Compound & Space group & System & Theory & Remark & Result \\
\hline
Cs2P3 (001) deposited on Hf5Ge3 (10-10) & - & - & ML-r²SCAN+rVV10 & this method failed a lab check & work of separation 0.7 J/m² \\
La4CBiSb & Cmcm & - & ML-r2SCAN & - & estimated band gap 0.0 eV \\
Ca2MgS3 & P4/mmm & - & ML-r²SCAN0 & without LO-TO splitting & highest zone-center phonon frequency 312 cm⁻¹ \\
Ag2ZnGeSe4 & Pc & (010) surface & ML-r²SCAN+rVV10 & - & surface energy 0.4 J/m² \\
potassium trichloride & Pnma & at 300 kelvin & ML-r²SCAN+rVV10 & - & isotopically pure lattice thermal conductivity 0.7 W/(m K) \\
melt-quenched amorphous B0.59Si0.41O1.137N0.379 & - & - & ML-r2SCAN & a learned potential made the glass & static dielectric constant 4.2 \\
Na4CaN2 & I41/amd & - & ML-r2SCAN & - & mean electron effective mass 0.25 electron masses \\
tin diselenide(100) surface & P21/c & from the bulk band edges & ML-r²SCAN+rVV10 & - & ionization potential 6.1 eV \\
(Si6H18B2)Cl2 & P-1 & - & ML-r²SCAN+rVV10 & - & estimated band gap 5.0 eV \\
Ni3Sb & I4/mmm & - & ML-r²SCAN, quasi-harmonic to first order & - & mean linear thermal expansion at 300 K by r2SCAN 13 10⁻⁶/K \\
Cd3TeS2 & Fdd2 & - & ML-HSE06 with spin-orbit coupling where it matters, averaged at 300 K, over all directions & - & mean hole mass in HSE06 0.8 mₑ \\
Cs9K3H2Br10 & C2/m & - & ML-r²SCAN+rVV10 & - & estimated band gap 3.7 eV \\